Machine-learning estimates for known or invented materials (not calculations)

When a neutral oxygen monovacancy in monoclinic Mo2CuTmO8 [C2/c, monoclinic] (oxygen-rich environment) is calculated with ML-HSE06, the defect formation energy is 4.2 eV.
When a neutral phosphorus monovacancy in rhombohedral ordered GaAs0.8P0.2 [R3m, rhombohedral] (phosphorus-rich environment) is calculated with ML-r2SCAN+rVV10, the defect formation energy is 3.7 eV.
We ran ML-HSE06 on a neutral tellurium monovacancy in tetragonal AgYTe2 [I41md, tetragonal] (tellurium-rich environment) and found that its defect formation energy is 2.6 eV.
When a neutral Fe vacancy in FeAg3Pd2 [Cmmm] (Fe-rich) is calculated with ML-r2SCAN, the defect formation energy is 0.7 eV.
When a neutral carbon monovacancy in triclinic Li2C2O4·6H2O [P-1, triclinic] (carbon-rich environment) is calculated with ML-r2SCAN, the defect formation energy is 3.1 eV.
When a neutral oxygen monovacancy in monoclinic W2OS3 [Pm, monoclinic] (oxygen-rich environment) is calculated with ML-r2SCAN+rVV10, the defect formation energy is 4.6 eV.
When a neutral germanium monovacancy in cubic AlGe2Sn [Fm-3m, cubic] (germanium-rich environment) is calculated with ML-r2SCAN, the defect formation energy is 0.4 eV.
When a neutral hafnium monovacancy in trigonal TiHfSbAs [P-3m1, trigonal] (hafnium-rich environment) is calculated with ML-r2SCAN+rVV10, the defect formation energy is 2.8 eV.